Surrogate-model predictions

We ran ML-r2SCAN+rVV10 on P63/mmc C(0001) on P63/mmc Ru(0001) and found that its work of interfacial separation is 0.57 J/m2.
When the V(110)–IrO2(101) (rutile type) interface is calculated with ML-r2SCAN+rVV10 (remark: this method has passed no lab check, and failed one on pairs that react), the work of separation (WoS) is 6.3 J/m2.
When SrMg(100) (Pm-3m) on PdGa(110) (P213) is calculated with ML-r2SCAN+rVV10, the work of interfacial separation is 2.67 J/m2.
We ran ML-r2SCAN+rVV10 on Ti5Al2C3(0001) (R-3m) on ScGe(010) (Cmcm) and found that its work of interfacial separation is 2.87 J/m2.
We ran ML-r2SCAN+rVV10 on the Ru(0001)–Zr-terminated SrZrO3(101) (orthorhombic perovskite type) interface (remark: this method failed a lab check: a work of adhesion's change between two substrates) and found that its work of separation (WoS) is 1.61 J/m2.
We ran ML-r2SCAN+rVV10 on Li(110) (Im-3m) on LaMg2(110) (Fd-3m) and found that its work of interfacial separation is 1.28 J/m2.
We ran ML-r2SCAN+rVV10 on Fe(110) (Im-3m) on YRh2(100) (Fd-3m) and found that its work of interfacial separation is 3.57 J/m2.
When La2O2Te(101) (I4/mmm) on NaYS2(0001) (R-3m) is calculated with ML-r2SCAN+rVV10, the work of interfacial separation is 1.31 J/m2.
When P63/mmc Ti(0001) on Pnma LaYO3(110) is calculated with ML-r2SCAN+rVV10 (remark: this method failed a lab check: work of separation), the work of interfacial separation is 2.16 J/m2.
We ran ML-r2SCAN+rVV10 on NiAl(110) (Pm-3m) on Ti9Se2(100) (Pbam) and found that its work of interfacial separation is 3.5 J/m2.
When Nb3Te(111) (Pm-3n) on Ba3SnO(100) (Pm-3m) is calculated with ML-r2SCAN+rVV10, the work of interfacial separation is 1.83 J/m2.
When Pm-3m Ti3InN(100) on Pm-3n Mo3Si(110) is calculated with ML-r2SCAN+rVV10, the work of interfacial separation is 4.15 J/m2.